Compound, Method, Ideal work of separation (unrelaxed) [J m⁻²]
Cr(110)–ML PtSe2 interface, ML-r2SCAN+rVV10, 2.25
Ga(010)–ML SnSe2 interface, ML-r2SCAN+rVV10, 4.60
Ru(11-20)–ML PtS2 interface, ML-r2SCAN+rVV10, 4.72
monolayer WSSe (S side down) on TiN(110), ML-r2SCAN+rVV10, 1.18
HfSiS–ML SnS2 interface, ML-r2SCAN+rVV10, 0.24
monolayer WSe2 on Ti(0001), ML-r2SCAN+rVV10, 1.61
Mg(10-10)–ML ZrSe2 interface, ML-r2SCAN+rVV10, 0.80
CoSi2(110)–ML BiOI interface, ML-r2SCAN+rVV10, 0.32